Note: every value here is a machine-learned estimate of the named method's result; none was calculated or measured. Some random noise has been added.

Next is the palladium-ruthenium pair (Pdᵢ–Ruᵢ) in theta-Al₂O₃, where ML-predicted HSE puts the binding energy (positive if they attract) (between neutral defects) at 1.6 eV.
If you need the pairing energy for neutral defects (energy cost of separating the pair) for the Oᵢ-P_S associate in molybdenite (MoS₂) (P6₃/mmc), ML-predicted HSE gives about 1.2 eV.
For a system consisting of F on O's site next to H on O's site in β-Ga2O3 (C2/m), the ML-predicted HSE complex binding energy (isolated defects minus complex) for neutral pair from neutral constituents is 1.5 eV.
What does ML-predicted HSE give for the E$_{bind}$ for neutral pair from neutral constituents (energy released on pairing) of the P-Si pair (P$_\text{O}$–Si$_\text{O}$) in HfO$_{2}$ (Pca2$_{1}$)? 1.24 eV.
